Surrogate-model predictions for materials that may not exist (not simulated directly):

Within ML-HSE06 hybrid DFT, Sr2AlPaN4 (I-4) is found to have a static dielectric constant κ of 21.